Approximate values: calculated results with some random noise added.

At the approximate r²SCAN level, the upper bound on the 3D migration barrier for interstitial silver diffusion in rutile SnO2 (q = +1) is 1.98 eV.
[approximate HSE06] The migration barrier in the (0 0 1) plane for interstitial bromine diffusion in bulk 2H-WS2 (q = +1) is 0.45 eV.
With exchange and correlation described by approximate r2SCAN (VASP, relaxed, force limit: 0.01, spin orbit: False), the electron SBH shift for substitutional In on Ge site 3 of plane 1, with 2 Ge and 2 Si nearest neighbors, in sample 7 of an amorphous Ti0.50(Si,Ge)0.50 contact to Si0.5Ge0.5 is about 0.41 eV.
In approximate r²SCAN, the ε(-2/-3) − E_v associated with the V_B–V_As pair in zinc-blende BAs (remark: v_As–v_B(-2) can rearrange into a lower defect; v_As–v_B can rearrange into a lower defect) is about 1.80 eV.
The short answer is that the approximate r²SCAN ε(-1/-2) − E_v for the Zr_Si–C_O pair in α-quartz SiO2 (remark: C_O–Zr_Si(-1) has rearranged away from the named sites; C_O–Zr_Si(-2) has rearranged away from the named sites) is 3.8 eV.
